Q: What does ML-r2SCAN+rVV10 give for Al(111) on TiSi-ended Ti5Si3(10−11) (Mn5Si3 structure) (remark: this method failed a lab check)?
A: The work of separation is 2.6 J m-2.

Task: estimate the ML-r2SCAN+rVV10 result for Ti(0001)/rock salt-structured NbN(110) (remark: this method failed a lab check).
Answer: work of separation 4.9 J m-2

Task: estimate the ML-r2SCAN+rVV10 result for Al(111)/Zr-terminated orthorhombic perovskite-structured CaZrO3(010) (remark: this method failed a lab check).
Answer: work of separation 1.2 J m-2

Q: What does ML-r2SCAN+rVV10 give for Ca(111)/litharge-structured SnO(001) (remark: this method failed a lab check)?
A: The work of separation is 0.7 J m-2.

Task: estimate the ML-r2SCAN+rVV10 result for Cu(001) on BaWO4(001) (scheelite structure) (remark: this method failed a lab check).
Answer: work of separation 0.6 J m-2

Task: estimate the ML-r2SCAN+rVV10 result for W(110)/molybdenum disilicide-structured WSi2(001) (remark: this method failed a lab check).
Answer: work of separation 4.9 J m-2

Q: What does ML-r2SCAN+rVV10 give for Rh(001)/scheelite-structured LiYF4(112) (remark: this method failed a lab check)?
A: The work of separation is 0.6 J m-2.

Task: estimate the ML-r2SCAN+rVV10 result for CuAu(101)/TiSi2(111) (C49 type) (remark: this method failed a lab check).
Answer: work of separation 2.3 J m-2

Q: What does ML-r2SCAN+rVV10 give for Ru(0001)/rutile-structured IrO2(100) (remark: this method failed a lab check)?
A: The work of separation is 3.4 J m-2.

Task: estimate the ML-r2SCAN+rVV10 result for Al(001)/wolframite-structured ZnWO4(010) (remark: this method failed a lab check).
Answer: work of separation 0.9 J m-2

Task: estimate the ML-r2SCAN+rVV10 result for Tl(0001) on HfSi2(101) (C49 structure) (remark: this method failed a lab check).
Answer: work of separation 1.2 J m-2

Task: estimate the ML-r2SCAN+rVV10 result for Cr(110) on TiSi-ended Ti5Si3(10−11) (Mn5Si3 structure) (remark: this method failed a lab check).
Answer: work of separation 3.6 J m-2

Task: estimate the ML-r2SCAN+rVV10 result for Rh(111)/CrB-structured VB(101) (remark: this method failed a lab check).
Answer: work of separation 5.0 J m-2

Q: What does ML-r2SCAN+rVV10 give for In(101)/CuAl2-structured Ta2Si(112) (remark: this method failed a lab check)?
A: The work of separation is 2.4 J m-2.

Task: estimate the ML-r2SCAN+rVV10 result for Na(110)/rock salt-structured HfC(110) (remark: this method failed a lab check).
Answer: work of separation 1.8 J m-2

Q: What does ML-r2SCAN+rVV10 give for Ir(111)/Co2Si-structured Ni2Si(100) (remark: this method failed a lab check)?
A: The work of separation is 4.2 J m-2.